ML-r²SCAN with HSE06 band edges predicts that Al on Zn's site in Ag2Zn3F8 in C2/m (remark: further charges may be stable) has an ε(0/+) − E_v of 3.5 eV.